# Values estimated by a neural network for possibly hypothetical materials (not simulated directly)

[ML-r2SCAN+U] BiSnO(RuO4) (#2): bulk modulus = 112 GPa
[ML-r²SCAN] amorphous Mo77Si23 (remark: a learned potential made the glass): density = 8.8 g/cm³